Estimated by a model fitted to DFT

estimated r2SCAN gives Zn-site Ge with an adjacent Zn vacancy [-2] in ZnO (space group P63mc) (wurtzite) a migration enthalpy of 1.27 eV.
estimated HSE06 predicts that the nearest-neighbour configuration of a single Ti atom replacing C and the Ni interstitial in C (space group Fd-3m) has a binding energy with the Fermi level at the valence band's top of 1.03 eV.
estimated HSE06 predicts that interstitially diffusing Ti carrying total charge +2 in 3C-SiC has a migration barrier of 2.47 eV.
ML-HSE06 predicts that one Na atom in an interstitial position directly beside the Li_i defect in rutile GeO2 has an energy lowering upon pairing, Li_i(+1) + Na_i(+1) + 2 e⁻ → Li_i–Na_i(0) of -0.07 eV.
estimated HSE06 gives a nitrogen atom at an interstitial site beside fluorine replacing an arsenic atom in cubic GaAs a binding energy of the complex formed via F_As(0) + N_i(-1) → F_As–N_i(-1) of 1.62 eV.
ML-estimated HSE06 predicts that an O vacancy beside Na at a Be site in wurtzite BeO has a binding energy when E_F lies at the valence band's top of 2.28 eV.
surrogate HSE06 predicts that a complex of Ag in place of one Ga atom and P at a N site in wurtzite GaN has a neutral binding energy of 1.04 eV.
ML-HSE06 gives the Cl interstitial and Li on the Al sublattice side by side in alpha-Al2O3 (space group R-3c) (remark: shallow levels aren't counted) a -1/-2 charge-state transition energy above the VBM of 4.35 eV.
ML-HSE06 predicts that N in place of one As atom paired with N at an As site in cubic BAs (space group F-43m) has a charge-conserving binding energy for N_As(-1) + N_As(-1) → N_As–N_As(-2) of 0.23 eV.
ML-estimated r2SCAN gives diffusing He interstitials in Pt (space group Fm-3m) (fcc) a migration barrier of 0.56 eV.
ML-r2SCAN gives the +3 state of the Fe interstitial in SnO2 (space group P42/mnm) (rutile) a hopping barrier for long-range diffusion of 0.64 eV.
surrogate r2SCAN gives Al on interstitial sites [0] in zinc-blende ZnSe a kinetic barrier to long-range diffusion of 1.05 eV.
ML-estimated HSE06 gives interstitial Na beside Sr substituting for Zr in m-ZrO2 a stabilization energy of the pair in Sr_Zr(0) + Na_i(+1) → Sr_Zr–Na_i(+1) of 0.36 eV.
ML-HSE06 predicts that Te on the As sublattice and Mo occupying one In site on neighbouring sites in CuAu-type InGaAs2 (an ordered alloy) has a binding energy for all-neutral constituents of 0.17 eV.
ML-estimated HSE06 gives F on S's site next to Sn on Zn's site in zinc-blende ZnS (space group F-43m) a binding energy (positive if they attract) (between neutral defects) of 1.5 eV.
ML-HSE06 predicts that a P_O substitution paired with an extra, interstitial H atom in bixbyite Y2O3 has a binding energy of the neutral pair of 3.96 eV.